## BaAl4ZnSi4Pd16 [P-3m1]
ML-r²SCAN results
reflectance (633 nm): 57.3 %

## K3Ga5CoPt10S2 [P3m1]
ML-r2SCAN+rVV10 results
reflectance (633 nm): 51.5 %

## Y16Al7InSn3Te7 [R-3m]
ML-r2SCAN+rVV10 results
reflectance (633 nm): 43.2 %

## CaAuYAl2 [I4mm, #107]
ML-r²SCAN results
reflectance (633 nm): 60.8 %

## Ag5AuAs2 [Pm-3m, #221]
ML-r²SCAN results
reflectance (633 nm): 53.9 %

## Ca2Sc6Pd3Pt [R-3m, #166]
ML-r²SCAN results
reflectance (633 nm): 55.4 %

## SrZr2Ga6PdPt4 [R-3m, #166]
ML-r²SCAN results
reflectance (633 nm): 53.1 %

## Ni2HfAl [Fm-3m, #225]
ML-r²SCAN results
reflectance (633 nm): 39.0 %

## Cu6Mg2B [Fm-3m, #225]
ML-r²SCAN results
reflectance (633 nm): 76.1 %

## Ba4C3S [R3m, #160]
ML-r2SCAN+rVV10 results
reflectance (633 nm): 18.0 %

## Ni7Sn3 [C2/m, #12]
ML-r²SCAN results
reflectance (633 nm): 60.2 %

## ordered Hf0.5Zr0.5SbAs [Fmm2, #42]
ML-r²SCAN results
reflectance (633 nm): 51.8 %

## HfTaAl6Pb3 [Pm-3m, #221]
ML-r²SCAN results
reflectance (633 nm): 59.0 %

## BaScCuAl [F-43m, #216]
ML-r²SCAN results
reflectance (633 nm): 47.9 %

## Ca8Ga7Ir [P-6m2, #187]
ML-r²SCAN results
reflectance (633 nm): 54.8 %

## SrLa3Sc3Pd14 [Pmmm, #47]
ML-r²SCAN results
reflectance (633 nm): 51.7 %